Estimated by a model fitted to DFT

zinc-blende AlAs, Zr atom at an interstitial site in charge state +2
functional: ML-predicted HSE06
migration barrier: 1.89 eV